# Values estimated by a neural network for possibly hypothetical materials

| crystal | space group | case | functional | remark | result |
|---|---|---|---|---|---|
| La3Co7As3H5 | P4/nmm | - | ML-r²SCAN | - | formation energy -0.50 eV per atom |
| La$_8$RhZn$_2$ | P4/m | - | ML-r²SCAN | - | formation energy -0.25 eV per atom |
| ZnGa$_2$GeN$_4$ | I$\bar{4}$ | - | ML-r²SCAN | - | mean lattice thermal conductivity with one isotope of each element at 300 K by the Boltzmann equation in r2SCAN 99 W/(m K) |
| Mg$_2$Cd$_8$Hg$_{10}$O$_{15}$S$_5$ | Pc | - | ML-HSE06 | - | predicted band gap 1.18 eV |
| KZnAsF$_6$ | P3 | - | ML-r2SCAN+U | - | electron effective mass 1.72 electron masses |
| Zr$_6$As$_6$Se$_5$ | Immm | (121) surface plane | ML-r2SCAN+rVV10 | - | surface energy 0.82 J/m² |
| AlCrO$_3$ | C2/c | - | ML-r2SCAN+U | without LO-TO splitting | highest zone-center phonon 847 cm⁻¹ |
| IrPtAl | Cmcm | - | ML-r²SCAN | - | predicted band gap 0.00 eV |